Learned estimates of DFT results for materials that may not exist (not first-principles results)

Calculations on La0.82Nb0.18O1.68 glass with ML-r2SCAN (remark: a learned potential made the glass) yield a total dielectric constant (electronic + ionic) of 25.9.

With ML-r2SCAN, we obtain for TiSc4N5 (I4/m) an estimated band gap of 0.00 eV.